Task: estimate the ML-r2SCAN with hybrid band edges result for a 4H-SiC channel with an a-Nd₀.₈Mg₀.₂O₁.₄ dielectric (remark: a learned potential made the glass; this method failed a lab check; 4f levels left out).
Answer: electron barrier -0.1 eV

Q: What does ML-r2SCAN with hybrid band edges give for a germanium channel with an a-Zr₀.₇Ga₀.₃O₁.₈₅ dielectric (remark: a learned potential made the glass; this method failed a lab check)?
A: The electron barrier is 2.1 eV.

Q: What does ML-r2SCAN with hybrid band edges give for a tungsten diselenide monolayer channel with an a-Zr₀.₈Ga₀.₂O₁.₆₃N₀.₁₈ dielectric (remark: a learned potential made the glass; this method failed a lab check)?
A: The electron barrier is 1.0 eV.

Task: estimate the ML-r2SCAN with hybrid band edges result for a germanium channel with an a-Sn₀.₈Ba₀.₂O dielectric (remark: a learned potential made the glass; this method failed a lab check).
Answer: electron barrier 0.7 eV